Estimates for ideal, clean interfaces

YN(100) (Fm-3m) on a KAlF4(001) (P4/mbm) substrate by ML-estimated r2SCAN+rVV10 → ideal work of separation 0.39 J m-2
Sc(0001)/ZnF2(110) interface by ML-estimated r2SCAN+rVV10 (remark: this method failed a lab check: a work of adhesion's change between two substrates) → ideal work of separation 3.04 J m-2
Ba3MgNb2O9(10-12) (P-3m1) on a BaSnO3(100) (Pm-3m) substrate by ML-estimated r2SCAN+rVV10 → ideal work of separation 1.47 J m-2
ScPt3(111) (Pm-3m) on a Ru(10-11) (P6_3/mmc) substrate by ML-estimated r2SCAN+rVV10 → ideal work of separation 4.75 J m-2
ZrMo2(100) (Fd-3m) on a Cd(10-10) (P6_3/mmc) substrate by ML-estimated r2SCAN+rVV10 → ideal work of separation 3.02 J m-2
Ni3C(10-14) (R-3c) on a TbTe(100) (Fm-3m) substrate by ML-estimated r2SCAN+rVV10 → ideal work of separation 2.44 J m-2
MoSe2(0001) (P6_3/mmc) on a LuPO4(100) (I4_1/amd) substrate by ML-estimated r2SCAN+rVV10 → ideal work of separation 0.39 J m-2
LuMg(110) (Pm-3m) on a W(100) (Im-3m) substrate by ML-estimated r2SCAN+rVV10 → ideal work of separation 4.23 J m-2
Ge2Sb2Te5(0001) (P-3m1) on a CdS(111)A (F-43m) substrate by ML-estimated r2SCAN+rVV10 → ideal work of separation 0.32 J m-2
PdGe(101) (Pnma) on a CsBr(110) (Pm-3m) substrate by ML-estimated r2SCAN+rVV10 (remark: this method failed a lab check: work of separation) → ideal work of separation 0.52 J m-2
Fd-3m PrMg2(111) on Fm-3m SnTe(100) by ML-estimated r2SCAN+rVV10 (remark: this method failed a lab check: work of separation) → ideal work of separation 1.85 J m-2
YB2(10-11) (P6/mmm) on a KO(110) (Cmce) substrate by ML-estimated r2SCAN+rVV10 (remark: this method failed a lab check: work of separation) → ideal work of separation 2.36 J m-2
FeSn(0001) (P6/mmm) on a BaTe3(101) (P-42_1m) substrate by ML-estimated r2SCAN+rVV10 (remark: this method failed a lab check: work of separation) → ideal work of separation 1.48 J m-2
R-3c Ti2O3(0001) on R3m ZrCl2(0001) by ML-estimated r2SCAN+rVV10 (remark: this method failed a lab check: work of separation) → ideal work of separation 0.48 J m-2
Rh(110) (Fm-3m) on a NbAu2(10-10) (P6/mmm) substrate by ML-estimated r2SCAN+rVV10 → ideal work of separation 5.99 J m-2
I-42d CuGaSe2(110) on Pa-3 SrN2O6(110) by ML-estimated r2SCAN+rVV10 → ideal work of separation 0.29 J m-2
Cu3Ge(100) (Pmmn) on a MnO2(110) (P4_2/mnm) substrate by ML-estimated r2SCAN+rVV10 (remark: this method failed a lab check: work of separation) → ideal work of separation 1.57 J m-2
Pm-3m FeNi3(111) on Fddd TiGe2(001) by ML-estimated r2SCAN+rVV10 → ideal work of separation 3.86 J m-2
Pm-3m HfRu(111) on R-3m Bi2Te3(0001) by ML-estimated r2SCAN+rVV10 (remark: this method failed a lab check: work of separation) → ideal work of separation 2.31 J m-2
NaCl(100) (Fm-3m) on a LiI(100) (Fm-3m) substrate by ML-estimated r2SCAN+rVV10 → ideal work of separation 0.22 J m-2
CoSn(10-10) (P6/mmm) on a MgGeP2(110) (I-42d) substrate by ML-estimated r2SCAN+rVV10 (remark: this method failed a lab check: work of separation) → ideal work of separation 2.09 J m-2
P4/nmm PrOCl(001) on Im-3 IrAs3(100) by ML-estimated r2SCAN+rVV10 → ideal work of separation 0.42 J m-2
Pm-3m YPt3(100) on Fm-3m Li2Se(110) by ML-estimated r2SCAN+rVV10 (remark: this method failed a lab check: work of separation) → ideal work of separation 1.45 J m-2
Ni3N(10-11) (P6_322) on a GeTe(11-20) (R3m) substrate by ML-estimated r2SCAN+rVV10 (remark: this method failed a lab check: work of separation) → ideal work of separation 2.67 J m-2
LaCu2(10-11) (P6/mmm) on a LiBr(100) (Fm-3m) substrate by ML-estimated r2SCAN+rVV10 (remark: this method failed a lab check: work of separation) → ideal work of separation 0.44 J m-2
Co(100) (Fm-3m) on a CoSi2(111) (Fm-3m) substrate by ML-estimated r2SCAN+rVV10 → ideal work of separation 3.93 J m-2
Lu(0001) (P6_3/mmc) on a Pb(111) (Fm-3m) substrate by ML-estimated r2SCAN+rVV10 → ideal work of separation 2.25 J m-2
TiRu(110) (Pm-3m) on a MgRh2O4(110) (Fd-3m) substrate by ML-estimated r2SCAN+rVV10 (remark: this method failed a lab check: work of separation) → ideal work of separation 4.81 J m-2
Fe3O4(110) (Fd-3m) on a Li2Se(110) (Fm-3m) substrate by ML-estimated r2SCAN+rVV10 (remark: this method failed a lab check: work of separation) → ideal work of separation 1.4 J m-2
ZrW2(100) (Fd-3m) on a Pd(111) (Fm-3m) substrate by ML-estimated r2SCAN+rVV10 → ideal work of separation 5.6 J m-2
Nb3B2(100) (P4/mbm) on a NbRu(111) (P4/mmm) substrate by ML-estimated r2SCAN+rVV10 → ideal work of separation 5.34 J m-2
InP(110) (F-43m) on a K2Te(110) (Fm-3m) substrate by ML-estimated r2SCAN+rVV10 → ideal work of separation 0.57 J m-2